Surrogate-model predictions

α-quartz SiO2, single S atom replacing O as a nearest neighbour of Cu occupying one Si site by ML-estimated HSE06 -> fixed-charge binding energy (q = +1) 5.29 eV
silicon, nearest-neighbour pair of the Mn_i defect and a single Cu interstitial by surrogate HSE06 -> complex binding energy, Cu_i(+1) + Mn_i(0) → Cu_i–Mn_i(+1) 0.54 eV
B4 ZnO, first-neighbour pair formed by O occupying one Zn site and Li at a site normally held by Zn by ML-estimated HSE06 -> E_B (neutral) 2.13 eV
Cu2O (Pn-3m), Ge substituting for Cu paired with Lu substituting for Cu by estimated HSE06 -> binding energy of the pair in charge state +1 0.76 eV
bulk 2H-MoS2, W_Mo substitutional defect paired with one Zr atom in place of a host Mo atom at nearest-neighbour distance by surrogate HSE06 -> binding energy of the pair in charge state -2 -0.13 eV
bixbyite Y2O3, complex of the F interstitial and P occupying one Y site at nearest-neighbour separation by ML-predicted HSE06 -> reaction energy gain for P_Y(-2) + F_i(-1) → P_Y–F_i(-3) -0.09 eV
monoclinic HfO2 (P21/c), O vacancy directly beside I occupying one O site by ML-estimated HSE06 -> stabilization energy of the pair in I_O(+3) + v_O(+2) → I_O–v_O(+5) 0.1 eV
rutile SnO2, nearest-neighbor pair of a manganese atom at an interstitial site and a Fe_i interstitial by ML-estimated HSE06 -> reaction energy gain for Fe_i(+3) + Mn_i(+3) → Fe_i–Mn_i(+6) -2.24 eV
beta-Ga2O3 (C2/m), complex of In on the Ga site and an extra, interstitial Co atom by ML-HSE06 -> binding energy, neutral complex from neutral partners -0.01 eV
wurtzite GaN, Cd on Ga's site next to Hf on Ga's site by ML-estimated HSE06 -> binding energy (positive if they attract) (between neutral defects) 3.29 eV
C (Fd-3m), Be on the C site next to a Cl atom at an interstitial site by surrogate HSE06 -> binding energy evaluated at the conduction band's bottom 1.17 eV
HfZrO4 (Pc), O interstitial in the first coordination shell of I on the O sublattice, an ordered alloy by ML-estimated HSE06 -> reaction energy gain for I_O(+1) + O_i(-2) → I_O–O_i(-1) 1.03 eV
cubic CaF2, substitutional Y on the Ca site and the Ca vacancy on neighbouring sites by ML-predicted HSE06 -> binding energy for E_F pinned at mid-gap 0.93 eV
monoclinic ZrO2, Hf_Zr-Na_Zr complex by ML-estimated HSE06 -> binding energy (positive if they attract) (Hf_Zr(0) + Na_Zr(-1) → Hf_Zr–Na_Zr(-1)) 0.01 eV
α-Al2O3, complex of an interstitial Cu atom and interstitial F at nearest-neighbour separation by ML-predicted HSE06 -> binding energy for Cu_i(+2) + F_i(0) → Cu_i–F_i(+2) 0.78 eV
InGaZnO4 (P2/m), nearest-neighbor pair of a W atom occupying an In site and Sb in place of one In atom, an ordered alloy by surrogate HSE06 -> complex binding energy, Sb_In(+2) + W_In(+1) → Sb_In–W_In(+3) -0.54 eV